Estimates, from a fitted model

# ML-estimated lattice constant a [Å]
I4mm BaAu0.32Ge3.68, 8.73
Fm-3c S13Sm, 13.79
P6_3mc Fe5As4, 8.16
Pm-3n Ce3Pb13Rh4, 9.15
P-3 K2PtH6O6, 7.32
Pm-3m KSr2LaTi4O12, 4.054
P6_3/mmc FeV4S8, 6.61
I4/m Gd3Rb5, 9.06
Im-3 SrAs12Ni4, 8.86
Fm-3m ScNiPdAu, 5.381
Fm-3m Co0.55Mn0.45, 4.467
P4/nmm Ba2CoClO3, 4.131
P4/mbm Mg2PB2Ir5, 9.26
P-6m2 PrTmSn, 4.555
Im-3m Au0.6Be0.4, 5.023
I4_1/amd ErSnO4, 7.82
Pm-3n W3Sn, 5.155
P63/m BaNiCCl2O3, 5.952
Fm-3m Cs2Tl0.8Ag0.2BiF6, 10.10
I4/mcm Fe4MnSiGa2, 5.834
Im-3 Dy13Ge22Au50, 7.89
P4/nmm SrFeGe, 4.181
P4/mmm Nd5Mg5Al12Si6Os4, 7.99
I4/mmm YbGe2Ag2, 4.239
P6_3/mmc Na0.75Co0.95Cu0.05O2, 3.338
P6_3mc Mn0.14Zn0.86O, 3.591
Pm-3m Ba3ErO, 5.703
R-3m Rb2KGaCl6, 9.96
Fd-3m Ce2Sn2S7, 11.85
I4/mcm Ti5Sn2In, 8.55
I4/mmm TbBi2Ni2, 4.583
P4/nmm NiTe0.86S0.14, 4.611